# Learned estimates of DFT results for materials that may not exist

Crystal & Space group & Case & Theory & Remark & Valence band maximum below the vacuum level [eV] \\
\hline
RbAlS2 & Immm & (001) surface, from the bulk band edges & ML-r²SCAN+rVV10 & - & 4.70 \\
NbGaMg$_2$O$_6$ & I4/m & (100)-oriented surface, from the bulk band edges & ML-DFT (r2SCAN) & - & 7.55 \\
CoCu$_2$SiO$_5$ & C2/c & (011)-oriented surface, from the bulk band edges & ML-hybrid DFT (HSE06) & - & 7.02 \\
MnO & Pmn2$_1$ & (010)-oriented surface, from the bulk band edges & ML-r²SCAN+rVV10 & - & 4.48 \\
HfSiO$_4$ & I4$_1$/amd & (110)-oriented surface, from the bulk band edges & ML-hybrid DFT (HSE06) & - & 9.40 \\
PuPdBa$_2$O$_6$ & Fm$\bar{3}$m & (111)-oriented surface, from the bulk band edges & ML-hybrid DFT (HSE06) & - & 4.55 \\
Sb2O5 & P41212 & (100) surface, from the bulk band edges & ML-hybrid DFT (HSE06) & - & 9.39 \\
C$_{12}$H$_{10}$N$_4$O$_6$ & C2/c & (110)-oriented surface, from the bulk band edges & ML-DFT (r2SCAN) & - & 6.19 \\
SrP$_2$ & Pna2$_1$ & (010)-oriented surface, from the bulk band edges & ML-DFT (r2SCAN) & - & 3.17 \\
GaTmBa$_2$S$_5$ & Cmc2$_1$ & (130)-oriented surface, from the bulk band edges & ML-r²SCAN+rVV10 & 4f levels left out & 5.32 \\
Sc2GeSe4 & Pnma & (010) surface, from the bulk band edges & ML-DFT (r2SCAN) & - & 5.39 \\
GaPtNaO$_4$ & Imma & (110)-oriented surface, from the bulk band edges & ML-hybrid DFT (HSE06) & - & 5.93 \\